Estimated by a model fitted to DFT

compound & method & remark & W$_{sep}$ [J m⁻²] \\
\hline
Ti$_2$C(111) (Fd$\bar{3}$m)/MoTe$_2$(0001) (P6$_3$/mmc) & estimated r2SCAN+rVV10 & this method failed a lab check: work of separation & 2.24 \\
Fm-3m Al(100) on Pm-3m HfRu(100) & estimated r2SCAN+rVV10 & - & 5.11 \\